Estimated by a model fitted to DFT

We ran ML-estimated HSE06 on W on Si's site next to interstitial N in 4H-SiC [P63mc] and found that its energy released by the reaction W_Si(0) + N_i(0) → W_Si–N_i(0) is 1.81 eV.
We ran ML-HSE06 on P in place of one Si atom paired with a Be atom at an interstitial site in diamond cubic Si [Fd-3m] and found that its binding energy (positive if they attract) (P_Si(+1) + Be_i(0) → P_Si–Be_i(+1)) is 0.28 eV.
We ran estimated r2SCAN on the interstitial Fe atom in the 0 charge state in HfO2 [P21/c] (monoclinic) and found that its migration barrier is 2.34 eV.
When an interstitial Na atom next to a single K interstitial in α-quartz SiO2 is calculated with estimated HSE06, the fixed-charge binding energy (q = +2) is -0.96 eV.
When Ga at an interstitial site directly beside one H atom in an interstitial position in wurtzite GaN is calculated with ML-HSE06, the binding energy of the +2 complex is 1.2 eV.
When tin at an aluminum site beside a manganese atom occupying an aluminum site in 2H-AlN is calculated with estimated HSE06 (remark: shallow levels aren't counted), the thermodynamic +2/+1 level above the valence band is 0.8 eV.
When Sr occupying one Ga site and Si at a site normally held by O on neighbouring sites in β-Ga2O3 [C2/m] is calculated with ML-estimated HSE06 (remark: shallow levels aren't counted), the ε(+1/0) referenced to the valence band edge is 3.07 eV.
When Li on Zr's site next to interstitial N in monoclinic ZrO2 is calculated with surrogate HSE06 (remark: shallow levels aren't counted), the transition level above valence band (0/-1) is 2.07 eV.
When the 1NN complex of one Ni atom in an interstitial position with the Co_i defect in rock-salt MgO is calculated with estimated HSE06, the binding energy of the 0 complex is 0.49 eV.
We ran ML-r2SCAN on the +3 state of As in interstitial configuration in θ-Al2O3 and found that its migration barrier is 1.12 eV.